Surrogate-model predictions

Formula	Theory	Remark	Work of separation [J/m²]
Rh(001) on TiC(001) (rock salt structure)	ML-estimated r2SCAN+rVV10	this method has passed no lab check, and failed one on pairs that react	3.8
P63/mmc V2GaC(10-10) on I4/mmm Ba2ZnN2(110)	ML-estimated r2SCAN+rVV10	this method failed a lab check: work of separation	1.31
Im-3m Nb (110)/P42/mmc PtS (100) interface	ML-estimated r2SCAN+rVV10	this method failed a lab check: work of separation	3.23
orthorhombic perovskite-structured CaTiO3 (001)/TiN (001) interface	ML-estimated r2SCAN+rVV10	this method failed a lab check: a work of adhesion's change between two substrates	1.35
Cmcm Fe3Al2Si4 (010)/R3m GeTe (11-20) interface	ML-estimated r2SCAN+rVV10	this method failed a lab check: work of separation	1.73
Cmcm BaPd (010)/Fm-3m SnF3 (110) interface	ML-estimated r2SCAN+rVV10	this method failed a lab check: work of separation	2.24
P63/mmc Zr (0001)/P63mc AlN (0001)A interface	ML-estimated r2SCAN+rVV10	this method failed a lab check: work of separation	3.48
P4/mmm SrNb4O6 (001)/P63/mmc Ru (0001) interface	ML-estimated r2SCAN+rVV10	-	1.79